| Crystal | Symmetry | Functional | Result |
|---|---|---|---|
| Sn2Ta2O7 | Cm | ML-r²SCAN | effective mass (holes) 1.77 m_e |
| orthorhombic AlMgRbH$_6$ | No. 74 | ML-r²SCAN | effective mass (holes) 1.19 m_e |
| rhombohedral Sr$_4$As$_2$HI | No. 166 | ML-r²SCAN | effective mass (holes) 2.80 m_e |
| monoclinic V$_2$Al$_2$O$_7$ | No. 8 | ML-r2SCAN+U | effective mass (holes) 4.7 m_e |
| triclinic Ti$_6$Ge$_3$Te$_2$Mo$_3$W$_2$O$_{32}$ | No. 2 | ML-r2SCAN+U | effective mass (holes) 6.4 m_e |
| GaF3 | Pnma | ML-r²SCAN | effective mass (holes) 9.2 m_e |
| orthorhombic Be$_{10}$Si$_3$O$_{16}$ | No. 31 | ML-r²SCAN | effective mass (holes) 4.4 m_e |
| monoclinic HfCrO$_4$ | No. 13 | ML-r2SCAN+U | effective mass (holes) 3.5 m_e |
| trigonal SnAlSbO$_6$ | No. 163 | ML-r²SCAN | effective mass (holes) 3.2 m_e |
| monoclinic ZrCs$_2$Br$_6$ | No. 14 | ML-r2SCAN+rVV10 | effective mass (holes) 4.0 m_e |
| triclinic Al$_8$GaAg$_3$O$_{15}$ | No. 1 | ML-r2SCAN, averaged at 300 K, over all directions | average hole effective mass 7.0 m_e |
| orthorhombic AlAuS$_2$ | No. 72 | ML-r²SCAN | effective mass (holes) 0.45 m_e |
| Ac2O2Se | P-3m1 | ML-r²SCAN | effective mass (holes) 1.31 m_e |
| orthorhombic TlCsF$_4$ | No. 57 | ML-r²SCAN | effective mass (holes) 5.2 m_e |
| trigonal VInPbCl$_6$ | No. 149 | ML-r2SCAN+U+rVV10 | effective mass (holes) 1.37 m_e |
| cubic U$_3$PbRb$_4$Se$_{12}$ | No. 229 | ML-r2SCAN+rVV10 | effective mass (holes) 0.52 m_e |
| rhombohedral HfSrN$_2$ | No. 166 | ML-r²SCAN | effective mass (holes) 0.49 m_e |
| cubic Ag$_3$La$_3$Sb$_4$ | No. 220 | ML-HSE06 with spin-orbit coupling where it matters, averaged at 300 K, over all directions | ⟨m$_h$*⟩ (HSE06) 0.78 m_e |
| monoclinic Os$_2$Rb$_7$O$_8$ | No. 14 | ML-r2SCAN+U | effective mass (holes) 31.7 m_e |
| GeSeS | Cc | ML-r2SCAN+rVV10 | effective mass (holes) 1.41 m_e |
| rhombohedral LuKTe$_2$ | No. 166 | ML-r2SCAN+rVV10 | effective mass (holes) 0.48 m_e |
| orthorhombic C$_6$H$_{20}$AcAlO | No. 60 | ML-r2SCAN+rVV10 | effective mass (holes) 6.4 m_e |
| C3H4CdIN3S | P21/c | ML-r2SCAN+rVV10 | effective mass (holes) 4.2 m_e |
| SrBS2 | C2/m | ML-HSE06 with spin-orbit coupling where it matters, averaged at 300 K, over all directions | ⟨m$_h$*⟩ (HSE06) 0.85 m_e |